Estimated by a model fitted to DFT

According to ML-predicted HSE06, a complex of lanthanum at the hafnium position and niobium at the hafnium position in ferroelectric orthorhombic hafnium oxide (remark: shallow levels aren't counted) has a (-1/-2) CTL below the CBM of 1.41 eV. At the ML-HSE06 level, a complex of strontium at the aluminum position and a nitrogen monovacancy in aluminum nitride (remark: shallow levels aren't counted) shows a donor ionization energy (+1/0) of 3.73 eV.